Machine-learning estimates, not calculations

formula; theory; remark; work of separation (WoS) [J m-2]
TiAl(101) [P4/mmm] grown on GdScO₃(100) [Pnma]; ML-estimated r2SCAN+rVV10; this method failed a lab check: work of separation; 1.87